Crystal & Symmetry & Functional & Magnetisation [T] \\
\hline
W2RuO7 & P1, no. 1 & ML-r2SCAN+rVV10 & 0.005 \\
NbGa2Ni & C2/m, no. 12 & ML-r²SCAN & 0.018 \\